Ti54Ir28Ta18 glass was studied in ML-DFT-r2SCAN (remark: a learned potential made the glass; the modulus is about 15% above a fully relaxed glass's), where its E-modulus equals 127 GPa.
Within ML-r2SCAN+rVV10, amorphous B0.58H0.42 (ρ = 2.308 g/cm³) (remark: a learned potential made the glass) is found to have an E-modulus of 337 GPa.
Within ML-r2SCAN+rVV10, amorphous As58S22Pb20 (remark: a learned potential made the glass) is found to have an E-modulus of 28 GPa.
amorphous SiO2-WO3-P2O5 (molar ratio 67.4:27.4:5.3) was studied in ML-r2SCAN+rVV10 (remark: a learned potential made the glass), where its E-modulus equals 49 GPa.
amorphous Al67Ga27Y6 oxide was studied in ML-r2SCAN+rVV10 (remark: a learned potential made the glass), where its E-modulus equals 142 GPa.
amorphous Ga31Se32Te37 was studied in ML-r2SCAN+rVV10 (remark: a learned potential made the glass), where its E-modulus equals 26 GPa.
amorphous B0.8Si0.2O1.42N0.12 was studied in ML-r2SCAN+rVV10 (remark: a learned potential made the glass), where its E-modulus equals 38 GPa.
amorphous HfO2-MgO-SiO2 (molar ratio 66:27:7) was studied in ML-r2SCAN+rVV10 (remark: a learned potential made the glass), where its E-modulus equals 141 GPa.
amorphous SnO2-In2O3-Ga2O3-ZnO (molar ratio 59.2:16.4:15.1:9.2) was studied in ML-r2SCAN+rVV10 (remark: a learned potential made the glass), where its E-modulus equals 121 GPa.
Within ML-r2SCAN+rVV10, amorphous P42Bi29B29 oxide (remark: a learned potential made the glass) is found to have an E-modulus of 48 GPa.
Within ML-DFT-r2SCAN, W74Ta26 glass (remark: a learned potential made the glass; the modulus is about 15% above a fully relaxed glass's) is found to have an E-modulus of 207 GPa.
Within ML-r2SCAN+rVV10, amorphous SiO2-La2O3 (molar ratio 69.3:30.7) (remark: a learned potential made the glass) is found to have an E-modulus of 76 GPa.
Within ML-r2SCAN+rVV10, amorphous Ag37Al32Te31 (remark: a learned potential made the glass) is found to have an E-modulus of 51 GPa.
amorphous Mg64H19C9O8 (ρ = 1.943 g/cm³) was studied in ML-r2SCAN+rVV10 (remark: a learned potential made the glass), where its E-modulus equals 56 GPa.
Within ML-r2SCAN+rVV10, amorphous Te56As32S12 (remark: a learned potential made the glass) is found to have an E-modulus of 19 GPa.
amorphous Hf71Lu29 oxide was studied in ML-r2SCAN+rVV10 (remark: a learned potential made the glass), where its E-modulus equals 141 GPa.
amorphous Nb2O5-ZrO2-La2O3 (molar ratio 38.8:50.7:10.4) was studied in ML-r2SCAN+rVV10 (remark: a learned potential made the glass), where its E-modulus equals 93 GPa.
amorphous Te62Sb21Se10Ag7 was studied in ML-r2SCAN+rVV10 (remark: a learned potential made the glass), where its E-modulus equals 23 GPa.
amorphous Te68Ge17S15 was studied in ML-r2SCAN+rVV10 (remark: a learned potential made the glass), where its E-modulus equals 19 GPa.
Within ML-r2SCAN+rVV10, amorphous N45Si55 (ρ = 3.013 g/cm³) (remark: a learned potential made the glass) is found to have an E-modulus of 231 GPa.
amorphous TiO2-Ta2O5-Al2O3 (molar ratio 71:16.8:12.3) was studied in ML-r2SCAN+rVV10 (remark: a learned potential made the glass), where its E-modulus equals 115 GPa.
Within ML-r2SCAN+rVV10, amorphous Te0.46La0.4Ba0.14O1.4N0.17 (remark: a learned potential made the glass) is found to have an E-modulus of 47 GPa.
amorphous Ga45Zn40Al15 oxide was studied in ML-r2SCAN+rVV10 (remark: a learned potential made the glass), where its E-modulus equals 103 GPa.
Within ML-r2SCAN+rVV10, amorphous TiO2-HfO2-SiO2-La2O3 (molar ratio 41.5:27.7:24.5:6.4) (remark: a learned potential made the glass) is found to have an E-modulus of 104 GPa.